Surrogate-model predictions

film of Fm-3m gold(100) on Pnma lithium phosphate (101)
functional: estimated r2SCAN+rVV10
remark: this method failed a lab check: work of separation
work of separation per unit area: 0.5 J m-2

film of Cmcm hafnium disilicide (001) on Fm-3m lanthanum(110)
functional: estimated r2SCAN+rVV10
work of separation per unit area: 2.6 J m-2

film of Pm-3m ZrRu(110) on Fd-3m LaMg$_2$(110)
functional: estimated r2SCAN+rVV10
work of separation per unit area: 2.6 J m-2

film of Im-3m tantalum(111) on P6/mmm ThNi$_2$(0001)
functional: estimated r2SCAN+rVV10
work of separation per unit area: 4.5 J m-2

film of Im-3m tungsten(110) on R-3m RbSmSe$_2$(10-14)
functional: estimated r2SCAN+rVV10
remark: this method failed a lab check: work of separation
work of separation per unit area: 1.5 J m-2

film of Pnma Ir$_3$Si$_4$(100) on I4/mmm Th$_2$N$_2$Te(101)
functional: estimated r2SCAN+rVV10
remark: this method failed a lab check: work of separation
work of separation per unit area: 1.7 J m-2

film of Fm-3m aluminum(111) on Pm-3m NdHg(111)
functional: estimated r2SCAN+rVV10
work of separation per unit area: 2 J m-2

Mg-ended magnesium diboride (0001) covered by niobium(110)
functional: estimated r2SCAN+rVV10
remark: this method has passed no lab check, and failed one on pairs that react
interface separation energy: 2.9 J m-2